Output of a DFT surrogate for real and hypothetical materials (not calculations)

[ML-r²SCAN+rVV10] ZrC (100)/1L MoS2: unrelaxed work of separation = 0.58 J/m²
[ML-r²SCAN+rVV10] monolayer GaSe on NbS2: unrelaxed work of separation = 0.27 J/m²
[ML-r²SCAN+rVV10] MoSi2 (110)/1L HfS2: unrelaxed work of separation = 0.76 J/m²
[ML-r²SCAN+rVV10] Pt3Sn (111)/1L GaS: unrelaxed work of separation = 0.42 J/m²
[ML-r²SCAN+rVV10] monolayer TiS3 on Cd(10-10): unrelaxed work of separation = 0.48 J/m²
[ML-r²SCAN+rVV10] monolayer WS2 on Fe(110): unrelaxed work of separation = 1.38 J/m²
[ML-r²SCAN+rVV10] Ag (110)/1L GeSe: unrelaxed work of separation = 0.97 J/m²
[ML-r²SCAN+rVV10] Al (110)/1L α-In2Se3 (octahedral In down): unrelaxed work of separation = 1.70 J/m²
[ML-r²SCAN+rVV10] Cu (100)/1L HfSe2: unrelaxed work of separation = 0.94 J/m²
[ML-r²SCAN+rVV10] monolayer SnSe2 on NbN(100): unrelaxed work of separation = 2.34 J/m²
[ML-r²SCAN+rVV10] W (110)/1L MoS2: unrelaxed work of separation = 1.91 J/m²
[ML-r²SCAN+rVV10] ZrSiS/1L HfSe2: unrelaxed work of separation = 0.27 J/m²
[ML-r²SCAN+rVV10] VS2/1L PdSe2: unrelaxed work of separation = 0.30 J/m²
[ML-r²SCAN+rVV10] monolayer BiOI on Re(0001): unrelaxed work of separation = 0.72 J/m²
[ML-r²SCAN+rVV10] AuIn2 (111)/1L WSe2: unrelaxed work of separation = 0.39 J/m²
[ML-r²SCAN+rVV10] MoSi2 (110)/1L ZrNCl: unrelaxed work of separation = 0.40 J/m²